Estimates, from a fitted model

# ML-estimated indentation hardness [GPa]; ML-estimated average atomic volume [Å³]; ML-estimated total thermal conductivity [W m⁻¹ K⁻¹]
Lu₉.₆₄Cd₃.₃₆Pd, 2.28, 26, 13.9
AgCeSrS₃, 2.15, 24, 1.11
Hf₁.₂Zr₀.₈SnC, 4.29, 17.2, 27.1
Ti₀.₇₇Mo₀.₂₃C, 32.2, 10.3, 27.8
IrHfGe, 7.1, 16.4, 6.5
Al₂Ru₃Nb₂, 10.5, 15.0, 8.0
Ta2PbO7, 8.0, 12.5, 3.91
Si₆W, 11.3, 14.6, 19.3
Zr₀.₉₅Ti₀.₀₅N₀.₉₄, 20.3, 12.0, 58
SmMnS₃Ag, 1.96, 21, 0.91
Ta2BS, 11.7, 13.8, 32.0
CuHf₅Ge₃, 5.9, 18.0, 9.7
orthorhombic SeF₆ (Pnma), 0.93, 14.8, 1.41